Machine-learning estimates, not calculations

{"compound": "tetragonal TiGa3(112)/tetragonal Nb5Si3(100)", "method": "surrogate r2SCAN+rVV10", "ideal work of separation [J m-2]": 3.93}
{"compound": "cubic Pd3Sn(111)/monoclinic NbSb2(10-1)", "method": "surrogate r2SCAN+rVV10", "ideal work of separation [J m-2]": 1.69}
{"compound": "TaN(10-11) [P-62m]/rhombohedral CaCN2(01-12)", "method": "surrogate r2SCAN+rVV10", "remark": "this method failed a lab check: work of separation", "ideal work of separation [J m-2]": 1.13}
{"compound": "hcp Lu(10-11)/antifluorite Be2C(111)", "method": "surrogate r2SCAN+rVV10", "remark": "this method failed a lab check: work of separation", "ideal work of separation [J m-2]": 1.47}
{"compound": "tetragonal NbP(101)/cubic CsBr(110)", "method": "surrogate r2SCAN+rVV10", "remark": "this method failed a lab check: work of separation", "ideal work of separation [J m-2]": 0.62}
{"compound": "I4/m Hf5Te4(110) on P6/mmm YB2(11-20)", "method": "surrogate r2SCAN+rVV10", "ideal work of separation [J m-2]": 1.65}
{"compound": "cubic YIr2(111)/B2 YAg(111)", "method": "surrogate r2SCAN+rVV10", "ideal work of separation [J m-2]": 4.32}
{"compound": "orthorhombic SrGa2Te4(110)/cubic BAs(111)B", "method": "surrogate r2SCAN+rVV10", "ideal work of separation [J m-2]": 1.06}